ML-HSE06 predicts that Hf replacing N (HfN) in Ca3BN3 in P4/mmm (remark: further charges may be stable) has a transition level above valence band (0/-1) of 0.9 eV.

ML-r²SCAN+rVV10 with HSE06 band edges gives Al replacing As (AlAs) in Ba2SrAs4 in Fdd2 (remark: further charges may be stable) a transition level above valence band (0/-1) of 0.8 eV.

ML-HSE06 predicts that O on Cl's site in AcCl3 in P63/m (remark: further charges may be stable) has a transition level above valence band (0/-1) of 1.8 eV.

ML-HSE06 predicts that Ag on the Cd site (AgCd) in AgCd2AlTe4 in I-42m (remark: further charges may be stable) has a transition level above valence band (0/-1) of 0.2 eV.

ML-r²SCAN with HSE06 band edges predicts that Cl replacing O (ClO) in K6Si2O7 in P21/c (remark: further charges may be stable) has a transition level above valence band (0/-1) of 4.4 eV.

ML-HSE06 predicts that Li on Mg's site in K2MgSi5O12 in P2/c (remark: further charges may be stable) has a transition level above valence band (0/-1) of 1.0 eV.

ML-r²SCAN with HSE06 band edges gives Bi vacancy in AgBiGe2Se4 in Cm (remark: further charges may be stable) a transition level above valence band (0/-1) of 0.0 eV.

ML-r²SCAN with HSE06 band edges predicts that Ge replacing P (GeP) in ZnAlPSe in R3m (remark: further charges may be stable) has a transition level above valence band (0/-1) of 0.9 eV.

ML-r²SCAN+rVV10 with HSE06 band edges predicts that Cu vacancy in Cu2HgSiTe2O2 in C2 (remark: further charges may be stable) has a transition level above valence band (0/-1) of 0.1 eV.

ML-HSE06 gives a vacant Mg site (VMg) in magnesium germanium nitride in P-4m2 (remark: further charges may be stable) a transition level above valence band (0/-1) of 1.4 eV.

ML-r²SCAN with HSE06 band edges predicts that Zn on the N site (ZnN) in Ra2ZnN2 in I4/mmm (remark: further charges may be stable) has a transition level above valence band (0/-1) of 1.2 eV.

ML-r²SCAN with HSE06 band edges predicts that Ge replacing P (GeP) in GaAlP2 in R3m (remark: further charges may be stable) has a transition level above valence band (0/-1) of 0.6 eV.